formula, symmetry, functional, energy by which FM order is favored over the best competing order [meV per magnetic atom]
Cd1 Cu1 Ni1 O4, Imma, ML-r2SCAN+U, 1